Approximate values from a learned model for known or invented materials (not first-principles results).

[ML-r2SCAN] Zn3Mg21Sr9SiGe14 [No. 12]: Poisson coefficient = 0.191
[ML-r2SCAN] Mg4BCu3 [No. 123]: Poisson coefficient = 0.253
[ML-r2SCAN] InPtRh6 [No. 129]: Poisson coefficient = 0.315
[ML-r²SCAN+rVV10] C12H14Cl2I4N2Na [No. 14]: Poisson coefficient = 0.330
[ML-r²SCAN+U] ZnTaVP2O8F2 [No. 2]: Poisson coefficient = 0.266
[ML-r2SCAN] Cr4TbB4 [No. 137]: Poisson coefficient = 0.178
[ML-r²SCAN+U] Mn2Cd2Te4RhO17 [P63/mcm]: Poisson coefficient = 0.338
[ML-r2SCAN] Ti5Ir6Ba [Immm]: Poisson coefficient = 0.319
[ML-r2SCAN] MgAs2GeO6 [No. 65]: Poisson coefficient = 0.285
[ML-r2SCAN] Pt9RuIn12La2 [No. 42]: Poisson coefficient = 0.340
[ML-r2SCAN] Au2Ag3Ba [No. 191]: Poisson coefficient = 0.365
[ML-r²SCAN+rVV10] SnCu2KBr7 [No. 15]: Poisson coefficient = 0.315